Surrogate-model predictions

[surrogate r2SCAN+rVV10] film of cubic Laves phase NdPt2(110) on tetragonal CaHCl(001) (remark: this method failed a lab check: work of separation): work of separation = 0.5 J m-2
[surrogate r2SCAN+rVV10] film of rock-salt InTe(100) on tetragonal PbF4(001) (remark: this method failed a lab check: work of separation): work of separation = 1.41 J m-2
[surrogate r2SCAN+rVV10] film of δ-Ni2Si(001) on monoclinic TaTe2(20-1): work of separation = 1.21 J m-2
[surrogate r2SCAN+rVV10] film of cubic ThN(100) on hexagonal Sr(0001): work of separation = 1.02 J m-2
[surrogate r2SCAN+rVV10] film of hexagonal V2AlC(0001) on cubic AlP(111)A (remark: this method failed a lab check: work of separation): work of separation = 3.24 J m-2
[surrogate r2SCAN+rVV10] film of α-Ti2Se(010) on rhombohedral InSe(0001) (remark: this method failed a lab check: work of separation): work of separation = 1.64 J m-2
[surrogate r2SCAN+rVV10] P4/mmm NbIr(100) on I4/mcm Ta2B(001): work of separation = 5.82 J m-2
[surrogate r2SCAN+rVV10] film of orthorhombic ZrSi(111) on rhombohedral LaCuO3(11-20): work of separation = 3.38 J m-2
[surrogate r2SCAN+rVV10] Pm-3m FeNi3(100) on C2/m NbTe2(10-1): work of separation = 2.11 J m-2
[surrogate r2SCAN+rVV10] film of cubic ZrC(100) on CsCl-type LiTl(100): work of separation = 1.94 J m-2
[surrogate r2SCAN+rVV10] P-43m Cu3TaTe4(100) on I4/mmm SnF4(001): work of separation = 0.44 J m-2
[surrogate r2SCAN+rVV10] HfO2(100) (polar orthorhombic hafnia type)/Pd(001) interface (remark: this method failed a lab check: a work of adhesion's change between two substrates): work of separation = 1.36 J m-2